Estimated by a model fitted to DFT

We ran ML-predicted r2SCAN+rVV10 on Pca2<sub>1</sub> zirconia(110) deposited on P4/nmm neodymium oxychloride (001) and found that its work of separation is 0.86 J/m^2.

When Ibam Ba<sub>2</sub>ZnAs<sub>2</sub>(010) deposited on Fm-3m strontium chloride (110) is calculated with ML-predicted r2SCAN+rVV10, the work of separation is 0.5 J/m^2.

When P21/c Pd7Se2(001) on Fm-3m NaCl(100) is calculated with ML-predicted r2SCAN+rVV10 (remark: this method failed a lab check: work of separation), the work of separation is 0.54 J/m^2.

We ran ML-predicted r2SCAN+rVV10 on Immm Nb<sub>3</sub>B<sub>4</sub>(001) deposited on P6<sub>2</sub>22 niobium disilicide (10-10) and found that its work of separation is 4.13 J/m^2.

When calcium(001) in contact with Mo-terminated cubic perovskite-type strontium molybdate(IV) (001) is calculated with ML-predicted r2SCAN+rVV10 (remark: this method has passed no lab check, and failed one on pairs that react), the work of separation is 1.76 J/m^2.

We ran ML-predicted r2SCAN+rVV10 on Im-3m tungsten(100) deposited on I4/mmm diplatinum silicide (100) and found that its work of separation is 4.39 J/m^2.

We ran ML-predicted r2SCAN+rVV10 on C2/m Nb<sub>2</sub>Se(100) deposited on P6<sub>3</sub>/mmc niobium gallium carbide (10-10) and found that its work of separation is 1.83 J/m^2.

When P6<sub>3</sub>/mmc potassium bismuthide (10-10) deposited on R3m molybdenum disulfide (0001) is calculated with ML-predicted r2SCAN+rVV10, the work of separation is 0.34 J/m^2.

When Pnma trinickel boride (010) deposited on C2/m Ta<sub>2</sub>Te<sub>3</sub>(20-1) is calculated with ML-predicted r2SCAN+rVV10, the work of separation is 1.89 J/m^2.

We ran ML-predicted r2SCAN+rVV10 on P6<sub>3</sub>/mmc tantalum disulfide (0001) deposited on F-43m zinc selenide (100) (remark: this method failed a lab check: work of separation) and found that its work of separation is 0.42 J/m^2.

When ruthenium(0001) in contact with MnP-type nickel germanide (210) is calculated with ML-predicted r2SCAN+rVV10 (remark: this method has passed no lab check, and failed one on pairs that react), the work of separation is 3.43 J/m^2.

When Imm2 copper germanium telluride (101) deposited on Fm-3m Co<sub>2</sub>MnSn(111) is calculated with ML-predicted r2SCAN+rVV10, the work of separation is 2.68 J/m^2.

When I4/mmm molybdenum disilicide (101) deposited on Pnma lead chloride (101) is calculated with ML-predicted r2SCAN+rVV10 (remark: this method failed a lab check: work of separation), the work of separation is 0.9 J/m^2.

We ran ML-predicted r2SCAN+rVV10 on scandium(0001) in contact with zirconia(100) (polar orthorhombic hafnia type) (remark: this method failed a lab check: a work of adhesion's change between two substrates) and found that its work of separation is 2.65 J/m^2.

We ran ML-predicted r2SCAN+rVV10 on P-6m2 molybdenum phosphide (10-10) deposited on P-3m1 Co<sub>2</sub>AlSi<sub>2</sub>(11-20) and found that its work of separation is 2.55 J/m^2.

When Pm-3m PdCu<sub>3</sub>(100) deposited on I4/mmm NbGa<sub>3</sub>(112) is calculated with ML-predicted r2SCAN+rVV10, the work of separation is 3.54 J/m^2.

When P-42<sub>1</sub>c tetrapalladium sulfide (100) deposited on I4mm BST50(100) [perovskite (110)] is calculated with ML-predicted r2SCAN+rVV10 (remark: this method failed a lab check: work of separation), the work of separation is 1.22 J/m^2.

When Fm-3m yttrium dihydride (111) deposited on P6<sub>3</sub>/mmc dihafnium sulfide (10-10) is calculated with ML-predicted r2SCAN+rVV10, the work of separation is 1.5 J/m^2.

When F-43m gallium arsenide (100) deposited on Pm-3m barium stannate (100) is calculated with ML-predicted r2SCAN+rVV10, the work of separation is 1.49 J/m^2.

We ran ML-predicted r2SCAN+rVV10 on F-43m ScPtSb(110) deposited on Fd-3m silicon(100) and found that its work of separation is 2.15 J/m^2.

When F-43m ScPdSb(110) deposited on C2/c strontium dialuminate (001) is calculated with ML-predicted r2SCAN+rVV10, the work of separation is 2.08 J/m^2.

When I4<sub>1</sub>/amd dimolybdenum nitride (100) deposited on Fm-3m scandium antimonide (100) is calculated with ML-predicted r2SCAN+rVV10, the work of separation is 2.35 J/m^2.

When P42/mnm IrO2(100) on Fdd2 Ba3P4(100) is calculated with ML-predicted r2SCAN+rVV10 (remark: this method failed a lab check: work of separation), the work of separation is 2.9 J/m^2.

When Fm-3m scandium monoselenide (100) deposited on Fm-3m copper(111) is calculated with ML-predicted r2SCAN+rVV10, the work of separation is 1.57 J/m^2.